Estimates for ideal, clean interfaces

cubic LaRh2(110)/rhombohedral bismuth ferrite (11-20) stack
functional: ML-predicted r2SCAN+rVV10
remark: this method failed a lab check: work of separation
W_sep: 3.15 J/m²